tetragonal LaNiPdZn2 (P4/nmm, no. 129) was studied in ML-r2SCAN, where its percentage of solar radiation absorbed by an opaque slab equals 35 %.

Within ML-r2SCAN, tetragonal HfTiZnIn (I-4m2, no. 119) is found to have a predicted fundamental gap including spin–orbit effects of 0.0 eV.

hexagonal TaPt6Ge6 (P6/mmm, no. 191) was studied in ML-r2SCAN, where its Debye temperature ΘD based on the mean phonon frequency ⟨ω⟩ equals 250 K.

DySc2SbO7 (I4122) was studied in ML-r2SCAN, where its maximum piezoelectric strain constant in shear equals 2.8 pC/N.